Learned estimates of DFT results for materials that may not exist (not calculations):

According to ML-HSE, Ca3HfF10 (space group Cmcm) has an estimated Eg of 9.11 eV.